Surrogate-model predictions

ML-r2SCAN+rVV10 run on Au (111) deposited on LiGaO₂ (100) (β-NaFeO2 type) (remark: this method failed a lab check) finished: interfacial work of separation = 1.27 J/m^2